Machine-learning estimates, not calculations

estimated HSE06 hybrid DFT gives the Mn-Ni pair (Mn_Hf–Ni_i) in ferroelectric orthorhombic hafnium(IV) oxide (remark: shallow levels aren't counted) a transition level above valence band (-1/-2) of 3.82 eV.

ML-HSE06 hybrid DFT predicts that the Nb-H pair (Nb_Si–H_i) in low quartz (silicon(IV) oxide) (remark: shallow levels aren't counted) has a transition level above valence band (+2/+1) of 3.28 eV.

ML-HSE06 hybrid DFT gives Ag on Ga's site next to Sc on Ga's site in CuAu-I ordered InGaAs2 (space group P-4m2) (an ordered alloy) (remark: shallow levels aren't counted) a transition level above valence band (-1/-2) of 0.42 eV.

ML-estimated HSE06 hybrid DFT gives the F-Sc pair (FSi–ScSi) in 4H-carborundum (remark: shallow levels aren't counted) a transition level above valence band (+1/0) of 1 eV.

ML-estimated HSE06 hybrid DFT predicts that C on Ga's site next to Si on N's site in wurtzite GaN (space group P63mc) (remark: shallow levels aren't counted) has a transition level above valence band (+4/+3) of 0.53 eV.

ML-HSE06 hybrid DFT predicts that the Sr-vacancy pair (SrAl–VN) in AlN (aluminium nitride) (remark: shallow levels aren't counted) has a transition level above valence band (-1/-2) of 5.25 eV.

ML-predicted HSE06 hybrid DFT gives La on Zr's site next to interstitial Zr in HfZrO4 (space group Pc) (an ordered alloy) (remark: shallow levels aren't counted) a transition level above valence band (-3/-4) of 5.58 eV.

estimated HSE06 hybrid DFT gives O on S's site next to interstitial N in 2H-MoS2 (space group P63/mmc) (remark: shallow levels aren't counted) a transition level above valence band (0/-1) of 0.95 eV.

surrogate HSE06 hybrid DFT gives the Sb-B pair (Sb_B–B_i) in zinc-blende boron nitride (remark: shallow levels aren't counted) a transition level above valence band (+1/0) of 3.66 eV.

ML-estimated HSE06 hybrid DFT predicts that the Bi-Na pair (Bi_Si–Na_i) in Si (elemental silicon) (remark: shallow levels aren't counted) has a transition level above valence band (+1/0) of 0.95 eV.

ML-predicted HSE06 hybrid DFT predicts that C on As's site next to Mo on Ga's site in zinc-blende GaAs (space group F-43m) (remark: shallow levels aren't counted) has a transition level above valence band (+1/0) of 0.46 eV.

estimated HSE06 hybrid DFT predicts that Ca on Zr's site next to interstitial Ni in monoclinic ZrO2 (space group P21/c) (remark: shallow levels aren't counted) has a transition level above valence band (0/-1) of 2.67 eV.

ML-estimated HSE06 hybrid DFT predicts that the Al-Ni pair (Al_i–Ni_i) in theta-aluminum(III) oxide (remark: shallow levels aren't counted) has a transition level above valence band (+2/+1) of 4.5 eV.

estimated HSE06 hybrid DFT predicts that La on Hf's site next to Sc on Hf's site in HfSiO4 (space group I41/amd) (remark: shallow levels aren't counted) has a transition level above valence band (0/-1) of 0.71 eV.

ML-predicted HSE06 hybrid DFT predicts that Al on Y's site next to Cu on Y's site in cubic Y2O3 (space group Ia-3) (remark: shallow levels aren't counted) has a transition level above valence band (-1/-2) of 2.69 eV.